Estimates for ideal, clean interfaces

We ran ML-estimated r2SCAN+rVV10 on a film of Y (0001) on Sr-terminated SrHfO3 (101) (remark: this method failed a lab check: a work of adhesion's change between two substrates) and found that its work of separation is 1.4 J/m².

When tetragonal MnF2 (101)/orthorhombic TcP3 (100) is calculated with ML-estimated r2SCAN+rVV10, the work of separation is 0.7 J/m².

We ran ML-estimated r2SCAN+rVV10 on C2/m NbAs2(001) on Pmn21 WTe2(001) and found that its work of separation is 1.1 J/m².

We ran ML-estimated r2SCAN+rVV10 on Fd-3m SrPd2(110) on Pm-3m Cu3Au(100) and found that its work of separation is 2.7 J/m².

When I4/mmm In(101) on Pm-3m YPt3(110) is calculated with ML-estimated r2SCAN+rVV10, the work of separation is 3.4 J/m².

When trigonal Ag2F (10-10)/orthorhombic GeS (001) is calculated with ML-estimated r2SCAN+rVV10 (remark: this method failed a lab check: work of separation), the work of separation is 0.7 J/m².

We ran ML-estimated r2SCAN+rVV10 on Cmc21 Si2N2O(010) on Pnma Ca2Si(100) and found that its work of separation is 2.5 J/m².

When Al(001) on NiSi2(110) (fluorite structure) is calculated with ML-estimated r2SCAN+rVV10 (remark: this method has passed no lab check, and failed one on pairs that react), the work of separation is 2.1 J/m².

We ran ML-estimated r2SCAN+rVV10 on orthorhombic CsCuO (110)/orthorhombic Na2PtO2 (001) and found that its work of separation is 0.4 J/m².

When tetragonal TaO2 (110)/orthorhombic Ba2ZnBi2 (010) is calculated with ML-estimated r2SCAN+rVV10 (remark: this method failed a lab check: work of separation), the work of separation is 0.8 J/m².

When C2 Ni5Ge3(100) on Fm-3m TaN(100) is calculated with ML-estimated r2SCAN+rVV10, the work of separation is 2.8 J/m².

We ran ML-estimated r2SCAN+rVV10 on pyrite-type PdSb2 (111)/rock-salt InTe (111) and found that its work of separation is 1.7 J/m².

We ran ML-estimated r2SCAN+rVV10 on R-3m RbSmSe2(10-11) on P-3m1 CaZn2As2(10-11) and found that its work of separation is 0.5 J/m².

We ran ML-estimated r2SCAN+rVV10 on rock-salt PaAs (100)/tetragonal Si3Ge (210) [diamond structure (310)] (remark: this method failed a lab check: work of separation) and found that its work of separation is 1.6 J/m².

When hexagonal Sr (0001)/cubic AlP (110) is calculated with ML-estimated r2SCAN+rVV10 (remark: this method failed a lab check: work of separation), the work of separation is 1.3 J/m².

When antiperovskite Ti3InN (111)/cubic ZnFe2O4 (111) is calculated with ML-estimated r2SCAN+rVV10 (remark: this method failed a lab check: work of separation), the work of separation is 3.1 J/m².

When orthorhombic Mo2C (101)/cubic NiAl (111) is calculated with ML-estimated r2SCAN+rVV10, the work of separation is 4.3 J/m².

When cubic NbC (100)/AuCu3-type TmIn3 (111) is calculated with ML-estimated r2SCAN+rVV10, the work of separation is 1.6 J/m².

We ran ML-estimated r2SCAN+rVV10 on Mo(110) on TiC(001) (rock salt structure) (remark: this method has passed no lab check, and failed one on pairs that react) and found that its work of separation is 3.9 J/m².

We ran ML-estimated r2SCAN+rVV10 on Pm-3m TiIr3(100) on C2/c SnNb2O6(100) (remark: this method failed a lab check: work of separation) and found that its work of separation is 1.4 J/m².

When monoclinic Pd7Se2 (001)/trigonal BeF2 (10-10) is calculated with ML-estimated r2SCAN+rVV10 (remark: this method failed a lab check: work of separation), the work of separation is 0.5 J/m².

We ran ML-estimated r2SCAN+rVV10 on body-centered tetragonal In (110)/trigonal Ti3O (0001) and found that its work of separation is 2.7 J/m².

We ran ML-estimated r2SCAN+rVV10 on tetragonal Sn (110)/WC-type MoP (10-11) and found that its work of separation is 2.6 J/m².

We ran ML-estimated r2SCAN+rVV10 on fcc Co (111)/cubic ZrO2 (111) (remark: this method failed a lab check: work of separation) and found that its work of separation is 1.2 J/m².